Estimates from a network trained on simulations for materials that may not exist (not calculations)

When Zr3Rh5 in Cmmm is calculated with ML-DFT-r2SCAN, the max. plasma freq. is 3.77 eV.